Machine-learning estimates, not calculations

At the surrogate r²SCAN+rVV10 level, the hexagonal technetium (0001)/rhombohedral alumina (0001) interface (remark: this method failed a lab check: work of separation) shows a work per unit area to separate the interface into two free surfaces of 2.31 J/m^2. According to surrogate r²SCAN+rVV10, P21/m Pt6Si5(001) on R-3 Ba2BiSbO6(01-12) (remark: this method failed a lab check: work of separation) has a work per unit area to separate the interface into two free surfaces of 1.47 J/m^2. According to surrogate r²SCAN+rVV10, the orthorhombic strontium zirconate (001)/trigonal praseodymium oxyselenide (01-11) interface has a work per unit area to separate the interface into two free surfaces of 1.11 J/m^2. According to surrogate r²SCAN+rVV10, the tetragonal strontium orthotitanate (001)/proustite silver thioarsenite (11-20) interface has a work per unit area to separate the interface into two free surfaces of 0.62 J/m^2.